* Na2AuCuAl4Sb2 (space group I4/mmm): ML-DFT-r2SCAN K0 47 GPa
* monoclinic TaON(11-1) covered by cubic BaZrO3(110): ML-r²SCAN+rVV10 with HSE06 band edges VBO (BaZrO3 − TaON) -1.3 eV
* rhombohedral RhF3(11-20) covered by cubic InP(110): ML-r²SCAN+rVV10 with HSE06 band edges VBO (InP − RhF3) 1.1 eV
* Fe2RhPt4Cu (space group P4mm): ML-DFT-r2SCAN plasma energy ħω_p 5.8 eV
* Sr3Y2O6 (space group I4/mmm), N on O's site, in the growth that favours it most: ML-r²SCAN with HSE06 band edges (remark: further charges may be stable) formation energy for EF in the middle of the band gap 1.5 eV
* NiGeO2 (space group P2_1), interchange of one Ni atom and one Ge atom, charge: 0: ML-DFT-r2SCAN defect formation energy E_form of a closely spaced antisite pair 2.0 eV
* Zn4SeO3 (space group R3m): ML-DFT-r2SCAN isotopically pure average lattice thermal conductivity at 300 K (r2SCAN, BTE) 18 W m⁻¹ K⁻¹
* amorphous Zr55Ta45 oxide: ML-r²SCAN+rVV10 (remark: a learned potential made the glass) density (d) 6.7 g/cc
* amorphous W86Ti10Ga4 oxide: ML-DFT-r2SCAN (remark: a learned potential made the glass) ε(0) 12
* TiO2-ended cubic perovskite-structured SrTiO3(001)–Nb(110) interface: ML-r²SCAN+rVV10 with HSE06 band edges Schottky barrier Φn 0.1 eV
* Ga2O3 (space group C2/m), Fe(Ga) defect: ML-PBE0 (remark: further charges may be stable) (+/0) charge transition level above the VBM 1.0 eV
* Zn3GdN3 (space group R3m): ML-DFT-r2SCAN K0 151 GPa
* PbZr0.75Ti0.25O3/NaNbO3 on Sr0.5Pb0.5Hf0.75Ti0.25O3(001): an ML model of a dielectric-dependent hybrid + SOC (remark: this method failed a lab check) VBO (PbZr0.75Ti0.25O3 − NaNbO3) 0.7 eV
* EuHCl (space group P4/nmm), at 300 K: ML-DFT-r2SCAN phonon thermal conductivity of the isotopically pure crystal 4 W m⁻¹ K⁻¹
* Zn2AsN3 (space group Cm): ML-DFT-r2SCAN (remark: without LO-TO splitting) highest optical phonon frequency at Γ 831 cm-1
* LiMnGa2O4(OH)6 (space group P31m): ML-DFT-PBEsol K0 49 GPa